These calculated values have been blurred a little, so none is exact

approximate DFT-HSE06 predicts that Mg on Hf's site next to a vacancy of O in HfO2 in Pca21 (remark: the host may rearrange around Mg_Hf–v_O(+2)) has a (+2/0) level's depth below the conduction band minimum of 4.95 eV.